Surrogate-model predictions

We ran ML-r2SCAN+rVV10 on a tetragonal InBi(001)/tetragonal HgCdTe2(100) [zincblende (110)] junction (remark: this method failed a lab check: work of separation) and found that its ideal work of separation (W_sep) is 0.3 J/m².
When an orthorhombic Ca2SnO4(101)/cubic CdTe(100) junction is calculated with ML-r2SCAN+rVV10, the ideal work of separation (W_sep) is 0.7 J/m².
When a tetragonal Ba2SnO4(001)/tetragonal Sr4P2O(001) junction is calculated with ML-r2SCAN+rVV10, the ideal work of separation (W_sep) is 0.8 J/m².
We ran ML-r2SCAN+rVV10 on a hexagonal TaS2(0001)/tetragonal LaOF(100) junction (remark: this method failed a lab check: work of separation) and found that its ideal work of separation (W_sep) is 0.6 J/m².
We ran ML-r2SCAN+rVV10 on Fm-3m Pt(111) on I4/mmm NbPd3(001) and found that its ideal work of separation (W_sep) is 5.4 J/m².
When a rhombohedral KBrO3(11-20)/orthorhombic BaNb2O6(010) junction is calculated with ML-r2SCAN+rVV10, the ideal work of separation (W_sep) is 0.7 J/m².
We ran ML-r2SCAN+rVV10 on Fm-3m Rb2Se(110) on Pnma Sb2S3(100) and found that its ideal work of separation (W_sep) is 0.5 J/m².
When F-43m BP(110) on I4/mmm K2UO4(001) is calculated with ML-r2SCAN+rVV10, the ideal work of separation (W_sep) is 0.4 J/m².
When an orthorhombic SrNbO3(010)/tetragonal Pd4S(001) junction is calculated with ML-r2SCAN+rVV10, the ideal work of separation (W_sep) is 2.4 J/m².
We ran ML-r2SCAN+rVV10 on a trigonal Pr2O3(01-11)/cubic Si(111) junction and found that its ideal work of separation (W_sep) is 1.9 J/m².
When a hexagonal Nb2GaC(0001)/orthorhombic BaSiO3(001) junction is calculated with ML-r2SCAN+rVV10 (remark: this method failed a lab check: work of separation), the ideal work of separation (W_sep) is 1 J/m².
When a TaN(10-11) (P-62m)/cubic MgPd(110) junction is calculated with ML-r2SCAN+rVV10, the ideal work of separation (W_sep) is 2.4 J/m².
We ran ML-r2SCAN+rVV10 on a cubic BaNbO3(111)/rhombohedral CaPdF6(11-20) junction (remark: this method failed a lab check: work of separation) and found that its ideal work of separation (W_sep) is 5.1 J/m².
We ran ML-r2SCAN+rVV10 on a cubic ThN(111)/cubic ZrRh3(111) junction and found that its ideal work of separation (W_sep) is 4.3 J/m².
When an orthorhombic Nb2B3(010)/orthorhombic IrGe(101) junction is calculated with ML-r2SCAN+rVV10, the ideal work of separation (W_sep) is 4.3 J/m².
When Fm-3m NbC(100) on Fm-3m Pt(100) is calculated with ML-r2SCAN+rVV10, the ideal work of separation (W_sep) is 3.4 J/m².
We ran ML-r2SCAN+rVV10 on R-3m As(0001) on Cmcm ZrGe2(001) and found that its ideal work of separation (W_sep) is 0.8 J/m².
When Imma BaAg2(112) on Fd-3m LaMg2(100) is calculated with ML-r2SCAN+rVV10, the ideal work of separation (W_sep) is 1.5 J/m².
When a cubic SrTl(111)/orthorhombic Cs2P3(001) junction is calculated with ML-r2SCAN+rVV10 (remark: this method failed a lab check: work of separation), the ideal work of separation (W_sep) is 0.3 J/m².
We ran ML-r2SCAN+rVV10 on a trigonal Ti3O(10-11)/tetragonal TiGa3(001) junction and found that its ideal work of separation (W_sep) is 3.5 J/m².
When a C15 YRh2(110)/tetragonal AgInSe2(110) junction is calculated with ML-r2SCAN+rVV10 (remark: this method failed a lab check: work of separation), the ideal work of separation (W_sep) is 2.2 J/m².
We ran ML-r2SCAN+rVV10 on F-43m CuBr(110) on F-43m TiCoSb(110) and found that its ideal work of separation (W_sep) is 1.6 J/m².
We ran ML-r2SCAN+rVV10 on the Ti-terminated Ti2AlC(0001) (211 MAX structure)/Hf(0001) interface (remark: this method has passed no lab check, and failed one on pairs that react) and found that its separation work is 4.2 J/m².
We ran ML-r2SCAN+rVV10 on a perovskite YScO3(100)/cubic Mg2Ge(110) junction and found that its ideal work of separation (W_sep) is 1.3 J/m².